Learned estimates of DFT results for possibly hypothetical materials

With ML-r2SCAN, we obtain for CsSiH5N3 (space group P21/c) (remark: without LO-TO splitting) a highest optical phonon frequency at Γ of 3647 cm-1.

Calculations on MgRhSr (space group Pnma) with ML-r2SCAN (remark: without LO-TO splitting) yield a highest optical phonon frequency at Γ of 250 cm-1.

With ML-HSE06, we obtain for Co2O7Si2 (space group P-1) (remark: without LO-TO splitting) a highest optical phonon frequency at Γ of 1111 cm-1.

Calculations on Ba6IrO18Pt3Sn2 (space group P4/mmm) with ML-r²SCAN+U (remark: without LO-TO splitting) yield a highest optical phonon frequency at Γ of 751 cm-1.

With ML-r²SCAN+U, we obtain for Bi2O7W2 (space group C2/m) (remark: without LO-TO splitting) a highest optical phonon frequency at Γ of 776 cm-1.

Calculations on Ca3CuK4O16P4 (space group P-1) with ML-r2SCAN (remark: without LO-TO splitting) yield a highest optical phonon frequency at Γ of 1141 cm-1.

With ML-r2SCAN, we obtain for magnesium metasilicate (space group P-31m) (remark: without LO-TO splitting) a highest optical phonon frequency at Γ of 841 cm-1.

Calculations on Hg2GeTe4 (space group I-4) with ML-r²SCAN+rVV10 (remark: without LO-TO splitting) yield a highest optical phonon frequency at Γ of 222 cm-1.

Calculations on Cr2F12Mg (space group P-1) with ML-r²SCAN+U+rVV10 (remark: without LO-TO splitting) yield a highest optical phonon frequency at Γ of 773 cm-1.

Calculations on H3NiRb (space group Pm-3m) with ML-r²SCAN+U (remark: without LO-TO splitting) yield a highest optical phonon frequency at Γ of 1335 cm-1.

With ML-r²SCAN+rVV10, we obtain for Rb4HgP2 (space group R-3m) (remark: without LO-TO splitting) a highest optical phonon frequency at Γ of 337 cm-1.

Calculations on nickel diphosphide (space group C2/m) with ML-r²SCAN+rVV10 (remark: without LO-TO splitting) yield a highest optical phonon frequency at Γ of 486 cm-1.

With ML-r2SCAN, we obtain for Sc4Al2Ge2O13 (space group R-3c) (remark: without LO-TO splitting) a highest optical phonon frequency at Γ of 814 cm-1.

With ML-r²SCAN+U, we obtain for Co3Sc4(PO4)6 (space group P-1) (remark: without LO-TO splitting) a highest optical phonon frequency at Γ of 1183 cm-1.

Calculations on AgCdGaS3 (space group Cm) with ML-r²SCAN+rVV10 (remark: without LO-TO splitting) yield a highest optical phonon frequency at Γ of 373 cm-1.

With ML-r²SCAN+U, we obtain for BO3SbSr3 (space group P63/mmc) (remark: without LO-TO splitting) a highest optical phonon frequency at Γ of 1242 cm-1.

With ML-r²SCANh, we obtain for KNbO5 (space group P21/c) (remark: without LO-TO splitting) a highest optical phonon frequency at Γ of 1070 cm-1.

Calculations on ordered Al2CSe0.5S0.5 (space group P3m1) with ML-r²SCAN+rVV10 (remark: without LO-TO splitting) yield a highest optical phonon frequency at Γ of 746 cm-1.

With ML-r2SCAN, we obtain for Cu2O4Zr (space group P2) (remark: without LO-TO splitting) a highest optical phonon frequency at Γ of 670 cm-1.

Calculations on CrGaO6Y2 (space group P21/c) with ML-r²SCAN+U (remark: without LO-TO splitting) yield a highest optical phonon frequency at Γ of 681 cm-1.

With ML-r2SCAN, we obtain for Ba2LaNbO6 (space group P21/c) (remark: without LO-TO splitting) a highest optical phonon frequency at Γ of 763 cm-1.

With ML-r²SCAN+U, we obtain for cobalt pyrovanadate (space group Fdd2) (remark: without LO-TO splitting) a highest optical phonon frequency at Γ of 955 cm-1.

Calculations on As2O5Si (space group C2/c) with ML-r2SCAN (remark: without LO-TO splitting) yield a highest optical phonon frequency at Γ of 1070 cm-1.

With ML-r²SCAN+U, we obtain for F12Fe2MoSe (space group P-1) (remark: without LO-TO splitting) a highest optical phonon frequency at Γ of 681 cm-1.